Formula  Symmetry  Case  Method  Remark  Result
CsRbTe  #189  neutral Te-site vacancy, Te-rich conditions  ML-r2SCAN+rVV10  -  formation energy 4.23 eV
Ta  Pm-3n  dilute Fe solute  ML-r²SCAN  -  solution energy relative to the elemental solute 0.20 eV
K2CoO3  #11  (21-1) surface, from the bulk band edges  ML-r²SCAN  -  IP 4.35 eV
CaHf(AsO4)2  #12  (110) surface, from the bulk band edges  ML-r²SCAN  -  IP 8.18 eV
C2/m TaAs2(20-1) on P63mc CuI(11-20)  -  -  ML-r2SCAN+rVV10 with HSE06 band edges  this method failed a lab check  electron injection barrier 1.90 eV
monolayer α-In2Se3 (octahedral In down) on Al(100)  -  -  ML-r2SCAN+rVV10  -  unrelaxed work of adhesion 4.03 J m-2
LaIrS3  Pnma  interstitial H, in the growth that favours it most  ML-r2SCAN+rVV10 with HSE06 band edges  further charges may be stable  defect formation energy at mid-gap 1.51 eV
Nb2Se5  #62  -  ML-r2SCAN+rVV10  -  E_f -0.86 eV per atom
nickel disilicide (110)–ML gallium(II) sulfide interface  -  -  ML-r2SCAN+rVV10  -  unrelaxed work of adhesion 0.31 J m-2
Hf3Sn4Ge3Pt2  P2/m  (001) surface  ML-r²SCAN  -  E_vac − EF 4.64 eV
Gd5ZrBi4  P4/mmm  -  ML-r²SCAN  -  modulus of rigidity (G) 30.7 GPa
1T-TaS2–ML hafnium diselenide interface  -  -  ML-r2SCAN+rVV10 with HSE06 band edges  this method failed a lab check  electron injection barrier 0.46 eV